Estimates from a network trained on simulations for real and hypothetical materials (not calculations)

Calculations on amorphous Hf58O42 (ρ = 2.018 g/cm³) with ML-r2SCAN+rVV10 (remark: a learned potential made the glass) yield a formation energy per atom of -2.39 eV atom⁻¹.

Calculations on the ordered Sr1.5Ca0.5N(001) surface [C2/m] with an ML model of the study of adsorption in HSE06 (starting from r2SCAN's structures) yield an energy of adsorption of CO from the Heyd–Scuseria–Ernzerhof (HSE06) functional of -0.97 eV.

Calculations on the ZnInGeAs3(101) surface [I-42d] with ML-r²SCAN yield a surface energy σ of 0.72 J/m2.

Calculations on amorphous Ta37Si30Al20La13 oxide with an ML model of a learned potential yield a density of 4.96 g/cm^3.

With ML-r²SCAN, we obtain for Ni4IrPt4 [I4/mmm] an ωp of 5.45 eV.

With ML-r2SCAN+rVV10 with HSE06 band edges, we obtain for the YRh2(100) (Fd-3m)/Ga2AsP(001) (P-4m2) [zincblende (100)] interface (remark: this method failed a lab check) an n-type Schottky barrier height of 1.08 eV.

Calculations on HfSiO4 covered by La3Ca with ML-r²SCAN (remark: a learned potential made the glass; this method failed a lab check) yield a metal gate effective work function of 3.64 eV.

With ML-r2SCAN+rVV10, we obtain for the In(101)/monolayer ZrS2 contact an ideal work of separation (unrelaxed) of 0.57 J/m2.